Predictions of a model fitted to DFT for materials that may not exist (not calculations):

[ML-r2SCAN] Rh9CuZn2 intermetallic [No. 123]: interband ε2 (1.5 eV) = 41
[ML-r2SCAN] NiAsS [No. 147]: mean interband ε2 from 800 to 2500 nm = 26
[ML-r²SCAN+U] Hf6TaV2O12 [C2/m]: magnetisation = 0.01 T
[ML-r²SCAN+U] CsNp2Te8 (cesium neptunium telluride) [No. 12]: resistivity times mean free path along best axis = 33 ×10⁻¹⁶ Ω m²
[ML-r2SCAN] SrRh2Ga3 intermetallic [No. 12]: daylight through a 10 nm film = 31 %
[ML-r2SCAN] Y2CoHf2N5 (yttrium cobalt hafnium nitride) [No. 166]: states at Fermi level = 0.13 per eV per atom
[ML-r²SCAN+rVV10] Sc3As2Te [No. 164]: wavelength (dip in reflectance) = 630 nm
[ML-r²SCAN+rVV10 shifted to the HSE06 gap] K2AgNbS4 (potassium silver niobium sulfide) [No. 70]: estimated onset above band gap = 0.18 eV
[ML-HSE06] Ti5Cu2NiTeO15 [P-1]: electronic polarisability = 36 Å³ per formula unit
[ML-r2SCAN] IrCo7 intermetallic [No. 225]: log moment slope with log volume = 0.5
[ML-r²SCAN+U and HSE06] FeMnSbF6 [No. 2]: highest polar longitudinal frequency = 521 cm-1
[ML-r2SCAN] Rb3MgSnRuO10 [No. 121]: highest polar longitudinal frequency = 869 cm-1
[ML-r2SCAN] Co6AsGe [No. 25]: mean interband ε2 from 800 to 2500 nm = 39
[ML-r²SCAN+U] Ba2YPuO6 (barium yttrium plutonium oxide) [No. 87]: transverse sound speed = 2.9 km/s
[ML-r2SCAN] Rb2Be(C2O4)2 [No. 62]: estimated least direct gap = 3.9 eV
[ML-r2SCAN] Cr2MnRu [P4mm]: lead of parallel spins over the best other order = -262 meV per magnetic atom
[ML-r2SCAN] Sc4Rh3Ge [I4/mmm]: permittivity at 633 nm (ε2) = 9
[ML-r2SCAN] PbSnO2 [Pmmn]: vibrational free energy (298 K) = -7 meV/atom
[ML-r²SCAN+U and HSE06] CuSnP2O7 [No. 1]: ionic permittivity = 9
[ML-r2SCAN] Sr3TbRhO6 (strontium terbium rhodium oxide) [No. 167]: bulk over shear modulus = 1.8
[ML-r2SCAN] La2Pd4Lu3 intermetallic [No. 66]: highest plasma frequency = 3.2 eV
[ML-r2SCAN] BaAu [Pnma]: reflectance (650 nm) = 57 %
[ML-r²SCAN+rVV10] Ca2Y4AgBi9 intermetallic [No. 1]: sunlight absorbed by an opaque piece = 44 %
[ML-r²SCAN with spin–orbit coupling] PbI2O4 [P21/c]: conduction spin splitting coefficient α = 0.000 eV Å
[ML-r2SCAN] InGaHg2Te2Se2 [No. 2], at T = 300 K: frequency below which heat is carried (50%) = 21 cm-1
[ML-r2SCAN] NiV2F12 (nickel vanadium fluoride) [No. 4]: strongest infrared line's intensity = 1099 km/mol
[ML-r2SCAN] Li2Er6MnAg3Hg4 [No. 187]: resistivity times mean free path along best axis = 19 ×10⁻¹⁶ Ω m²
[ML-HSE06] K2SbInCl6 [No. 146]: estimated least direct gap = 2.7 eV
[ML-HSE06] Re3Te4Br [No. 14]: estimated least direct gap with spin-orbit coupling = 1.3 eV
[ML-r²SCAN+rVV10] C13H16N4O4S [No. 2]: cohesive energy with spin-orbit coupling = 4.7 eV/atom
[ML-r2SCAN] V5CdB6PS2 [No. 156]: reflectance (633 nm) = 50 %
[ML-r²SCAN+U] SrVMoO6 (strontium vanadium molybdenum oxide) [No. 1]: vibrational free energy (298 K) = 40 meV/atom